crystal & symmetry & method & C12 [GPa] \\
\hline
InPtAuAl$_{2}$ & P4/nmm & ML-r2SCAN meta-GGA & 92 \\
Y$_{2}$Au$_{3}$Al$_{4}$Si$_{2}$ & Cmmm & ML-r2SCAN meta-GGA & 77 \\
Ba$_{3}$Sc$_{2}$Si$_{2}$ & Immm & ML-r2SCAN meta-GGA & 16 \\
Ca$_{6}$YCuPb$_{3}$Au$_{2}$ & R3m & ML-r2SCAN meta-GGA & 28 \\
Ti4PdAl & P4/mmm & ML-r2SCAN meta-GGA & 84 \\
Ca$_{2}$PtTeO$_{6}$ & P$\bar{1}$ & ML-r²SCAN+U & 81 \\
Zr2NiSi2 & C2/m & ML-r2SCAN meta-GGA & 118 \\
Y4CAs & C2/c & ML-r2SCAN meta-GGA & 36 \\
Ti$_{2}$Pt$_{12}$As$_{7}$ & P$\bar{6}$ & ML-r2SCAN meta-GGA & 156 \\
NbVN & P4/nmm & ML-r2SCAN meta-GGA & 188 \\
ZrP$_{2}$S$_{7}$ & Fddd & ML-r²SCAN+rVV10 & 12 \\
MgCr$_{7}$ & Im$\bar{3}$m & ML-r2SCAN meta-GGA & 30 \\